Mn(TeO3)2 (P21/c); ML-r2SCAN, quasi-harmonic to first order; direction-averaged linear expansion coefficient αL(300 K) computed with the r2SCAN functional 7.7 ppm/°C
SrSn2As2(0001)/LaCuO2(01-12) Schottky contact; ML-r2SCAN+rVV10 with HSE06 band edges (remark: this method failed a lab check); n-type Schottky barrier height 1.67 eV